At the ML-r²SCAN+rVV10 level, amorphous Zr₀.₅₂La₀.₃₁Si₀.₁₇O₁.₈₄₅ (remark: a learned potential made the glass) shows a Young's modulus (Y) of 104 GPa.
At the ML-r²SCAN+rVV10 level, Ge8 O1 S3 Se1 Te3 (space group P2/c) shows a CBM effective mass of 0.30 m_e.